a GaSb/InxAl1−xP (x = 0.625) heterostructure (substrate: GaSb(001)) was studied in ML-HSE06 + spin-orbit coupling (remark: this method failed a lab check), where its electron barrier from the first layer into the second equals -0.1 eV. Sn5Te3S2 (space group P21/m) was studied in ML-HSE06 with spin-orbit coupling where it matters, averaged at 300 K, where its mean hole mass in HSE06 equals 0.17 mₑ. Diffusion of interstitial tellurium in Cd2Lu10Te20Zn3 (space group Cc, No. 9) (path: the easiest) was studied in ML-HSE06 on a learned potential's paths, where its migration barrier equals 0.5 eV. Within ML-DFT (r2SCAN), K2NpO6Pa (space group Fm-3m, No. 225) is found to have a hole mass of 5 m_e. Ta3Sb on AlN(000-1) was studied in ML-DFT (r2SCAN), where its interface energy equals 2.2 J/m². Mg3La on Ge(111) was studied in ML-r2SCAN with HSE06 band edges (remark: this method failed a lab check), where its electron barrier equals 0.5 eV. Within ML-DFT (r2SCAN), FLaMo2O7 (space group P2/c, No. 13) is found to have a static dielectric constant of 12. Within ML-r2SCAN+rVV10, AsRbSe2 (space group Pbca, No. 61) is found to have a formation energy of -0.7 eV/atom. Within ML-r2SCAN+rVV10, α-Ta(110) on a hexagonal WC(11-20) substrate (remark: this method failed a lab check) is found to have a work of separation of 5.6 J/m². Within ML-DFT (r2SCAN), the Ru(O) alloy at 450 K is found to have a free energy of segregation to grain boundaries of -1.5 eV. Within ML-r2SCAN+rVV10, the Ag(111)/monolayer WSSe (S side down) contact is found to have a unrelaxed work of separation of 0.6 J/m². C on O's site in LaGaO3 (space group R-3c) was studied in ML-r2SCAN with HSE06 band edges (remark: further charges may be stable), where its transition level above valence band (0/-1) equals 2.9 eV. Within ML-DFT (r2SCAN), the a-SiO2/a-HfO2 heterostructure with a ternary oxide interlayer of 50 cation% Dy and 50 cation% Tc (remark: a learned potential made the glass; this method failed a lab check; the HfO2 is largely crystalline) is found to have a threshold shift of -0.29 V. amorphous Al0.52Hf0.25Y0.23O1.625 was studied in ML-r2SCAN+rVV10 (remark: a learned potential made the glass), where its formation energy equals -3.5 eV/atom. Within ML-DFT-LDA, a (1-10)-oriented surface of Ag6AlGaY (space group P1, No. 1) is found to have a work function of 4.4 eV. the NbPt2/InAlAs2(110) interface was studied in ML-DFT (r2SCAN), where its interface energy equals 0.8 J/m².